Surrogate-model predictions

According to ML-r2SCAN+rVV10, a body-centered cubic Li(100)/cubic SrS(100) junction (remark: this method failed a lab check: work of separation) has a work of separation of 0.54 J/m².
At the ML-r2SCAN+rVV10 level, an α-Co$_2$Si(101)/cubic CdS(111)B junction (remark: this method failed a lab check: work of separation) shows a work of separation of 1.93 J/m².
At the ML-r2SCAN+rVV10 level, an orthorhombic IrSi(101)/rhombohedral NaNO$_3$(0001) junction (remark: this method failed a lab check: work of separation) shows a work of separation of 1.57 J/m².
At the ML-r2SCAN+rVV10 level, Cmcm ZrGe2(010) on Pa-3 CuS2(100) shows a work of separation of 2.55 J/m².
According to ML-r2SCAN+rVV10, a cubic VN(100)/orthorhombic RuP$_2$(101) junction (remark: this method failed a lab check: work of separation) has a work of separation of 1.64 J/m².
According to ML-r2SCAN+rVV10, P-3m1 Ta2C(01-11) on Pm-3m ZrIr3(110) has a work of separation of 5.59 J/m².
According to ML-r2SCAN+rVV10, an orthorhombic V$_6$Si$_5$(010)/monoclinic Ni$_3$Sn$_4$(20-1) junction has a work of separation of 2.92 J/m².
At the ML-r2SCAN+rVV10 level, Fdd2 Y3Ge5(001) on R3m NiS(02-21) shows a work of separation of 1.81 J/m².
According to ML-r2SCAN+rVV10, a cubic Sr$_3$SnO(100)/full-Heusler Co$_2$MnGe(100) junction has a work of separation of 2.47 J/m².
At the ML-r2SCAN+rVV10 level, Ir(001) on Si3N4(10−10) (α-silicon nitride structure) (remark: this method failed its lab check) shows a work of separation of 3.17 J/m².
At the ML-r2SCAN+rVV10 level, a tetragonal WSi$_2$(001)/C11b TaNi$_2$(001) junction shows a work of separation of 4.95 J/m².
At the ML-r2SCAN+rVV10 level, a hexagonal PtSn(10-10)/scheelite-type CaZnF$_4$(101) junction (remark: this method failed a lab check: work of separation) shows a work of separation of 0.76 J/m².
According to ML-r2SCAN+rVV10, a hexagonal Ti(0001)/face-centered cubic Rh(111) junction has a work of separation of 6.28 J/m².
At the ML-r2SCAN+rVV10 level, a cubic TiNiSn(110)/cubic PbSe(100) junction shows a work of separation of 1.64 J/m².
At the ML-r2SCAN+rVV10 level, an orthorhombic Pd$_2$B(110)/cubic BaMoO$_3$(100) junction shows a work of separation of 1.59 J/m².
At the ML-r2SCAN+rVV10 level, a zinc-blende BN(100)/rhombohedral IrF$_3$(01-12) junction shows a work of separation of 3.86 J/m².
At the ML-r2SCAN+rVV10 level, Pm-3m FeNi3(100) on P212121 Ag2SiO3(001) (remark: this method failed a lab check: work of separation) shows a work of separation of 1.9 J/m².
At the ML-r2SCAN+rVV10 level, an orthorhombic MgGeN$_2$(010)/trigonal CaSb$_2$O$_6$(10-12) junction shows a work of separation of 2.1 J/m².
At the ML-r2SCAN+rVV10 level, a CsCl-type YAg(110)/tetragonal HfH$_2$(101) junction shows a work of separation of 1.99 J/m².
According to ML-r2SCAN+rVV10, a cubic LaPb$_3$(100)/trigonal Li$_2$CeP$_2$(0001) junction (remark: this method failed a lab check: work of separation) has a work of separation of 0.91 J/m².
According to ML-r2SCAN+rVV10, a body-centered cubic Ta(110)/t-HfO$_2$(101) junction (remark: this method failed a lab check: work of separation) has a work of separation of 2.19 J/m².
At the ML-r2SCAN+rVV10 level, an antifluorite K$_2$S(111)/rhombohedral NaNO$_3$(0001) junction shows a work of separation of 0.34 J/m².
According to ML-r2SCAN+rVV10, a tetragonal CoPt(001)/cubic SrHg(110) junction has a work of separation of 2.76 J/m².
According to ML-r2SCAN+rVV10, Pd(001) on Ta-ended Ta2N(0001) (ε-Fe2N structure) (remark: this method has passed no lab check, and failed one on pairs that react) has a work of separation of 5.96 J/m².
According to ML-r2SCAN+rVV10, a cubic GaP(111)B/trigonal CaMg$_2$As$_2$(0001) junction has a work of separation of 1.39 J/m².
According to ML-r2SCAN+rVV10, P63/mmc Co(10-10) on R-3m Sr2NBr(10-14) (remark: this method failed a lab check: work of separation) has a work of separation of 1.59 J/m².
According to ML-r2SCAN+rVV10, a tetragonal Ti$_3$Ge(101)/columbite-type CaNb$_2$O$_6$(100) junction (remark: this method failed a lab check: work of separation) has a work of separation of 1.36 J/m².
At the ML-r2SCAN+rVV10 level, a Pu2C3-type Y$_2$C$_3$(100)/cubic LaSe(100) junction shows a work of separation of 1.2 J/m².
At the ML-r2SCAN+rVV10 level, V₃Ge(100) (Pm3̄n)/K₂PtCl₆(100) (Fm3̄m) (remark: this method failed a lab check: work of separation) shows a work of separation of 1.64 J/m².
At the ML-r2SCAN+rVV10 level, P2/c ScTaO4(010) on Pna21 BeSiN2(010) shows a work of separation of 2.59 J/m².
According to ML-r2SCAN+rVV10, a body-centered cubic Nb(100)/cubic NaF(100) junction (remark: this method failed a lab check: work of separation) has a work of separation of 1.05 J/m².
At the ML-r2SCAN+rVV10 level, an orthorhombic V$_2$MoO$_8$(010)/monoclinic Y$_2$Si$_2$O$_7$(010) junction shows a work of separation of 1.13 J/m².